La2NiPd3Ge4 (P-4m2) by ML-r²SCAN -> plasma frequency 4.49 eV
Ti10ZnAs5 (I422) by ML-r²SCAN -> plasma frequency 2.27 eV